Surrogate-model predictions

surrogate DFT-HSE06 gives the Mn(Al)-N(i) associate in α-Al2O3 in R-3c, No. 167 a binding energy (positive if they attract) (Fermi level at the valence band's top) of -1.54 eV.